However they are worded, all statements below give machine-learned estimates of the named method's results, not calculations or measurements. Some random noise has been added.

At the ML-predicted HSE06 level, the binding energy (neutral pair relative to its separate neutral parts, positive if bound) for a single Mo interstitial taken up by an empty Te lattice site in ZnTe is 1.3 eV.
This section concerns the Mn interstitial next to the F-on-O substitution in Al2O3 (R-3c), whose neutral complex binding energy in ML-predicted HSE06 is -0.86 eV.
In ML-predicted HSE06, the neutral-state binding energy associated with the B_Ga substitutional defect and the Ga vacancy on neighbouring sites in zinc-blende GaP is about 0.47 eV.
The ML-predicted HSE06 binding energy (cost of moving the two defects far apart, all species neutral) for an interstitial Ti atom taken up by a vacancy on the Ce sublattice in fluorite CeO2 is 7.9 eV.
Modelling the C interstitial and the Y_Zr substitutional defect in adjacent positions in the HfZrO4 lattice with ML-predicted HSE06, one finds that the neutral-state binding energy is about 1.5 eV.
The predicted relaxed adhesion energy (work per area to split the interface, minimized over which surface keeps the impurity) for the CuAu(101)/TaSi2(11-21) (C40 structure) interface after the addition of F impurities at 9.6e14 cm⁻² (remark: this method has passed no lab check, and failed one on pairs that react), using ML-predicted r2SCAN+rVV10, is 0.40 J/m2.
Entry for interstitial Ta bound to the vacancy-dopant cluster C4V in germanium (remark: all defects neutral): ML-predicted HSE06 binding energy of the added interstitial = 5.30 eV.
With the ML-predicted r2SCAN+rVV10 functional, the relaxed work of separation (cost per unit area of detaching the film, with the impurity on the more favourable face) for the Sb(0001)/Al2O3(100) (β-gallia structure) junction incorporating S at a coverage of 1.50 ML (remark: this method failed a lab check: a work of adhesion's change between two substrates) works out to 0.2 J/m².
We consider a film of CuAu(101) on Ta2Si(112) (CuAl2 structure) with B impurities at 8.6e14 cm⁻² at the interface (remark: not checked against measurements), for which the ML-predicted r2SCAN relaxed work of adhesion is 2.41 J/m².
Entry for a single vanadium interstitial placed at the Pt-on-Si(111) interface (remark: an idealized interface): ML-predicted r2SCAN best-site segregation energy = -2.33 eV.
